Surrogate-model predictions

surrogate r²SCAN+rVV10 gives the LaGa2(10-11)/Sr2Ru3O10(100) interface an ideal work of separation of 2.72 J m⁻².

surrogate r²SCAN+rVV10 gives the SrIn2P2(10-10)/Cu2ZnSiTe4(110) interface an ideal work of separation of 0.54 J m⁻².